Machine-learning estimates, not calculations

At the ML-HSE06 level, the 1NN complex of substitutional Sr on the Zr site with Ge on the Hf sublattice in Hf0.5Zr0.5O2 in hafnia's polar orthorhombic form, with Hf and Zr in alternate (001) planes (remark: shallow levels aren't counted) shows a ε(-2/-4) above the valence band maximum of 4.62 eV.